- Mg7Mn2Zn in P3m1: ML-DFT-r2SCAN ⟨ε2^inter⟩ (800–2500 nm) 57.0
- AlGa4Sb5 in R3m, at 300 K: ML-r2SCAN+rVV10 phonon frequency below which 90% of the heat is carried 76 cm⁻¹